Surrogate-model predictions

| compound | method | remark | interfacial work of separation [J m⁻²] |
|---|---|---|---|
| P4/mbm RbAlF4(001) on I4/mmm BaO2(001) | ML-r²SCAN+rVV10 | - | 0.15 |
| Im-3m Na(110) on P-31m CaSb2O6(11-20) | ML-r²SCAN+rVV10 | this method failed a lab check: work of separation | 2.06 |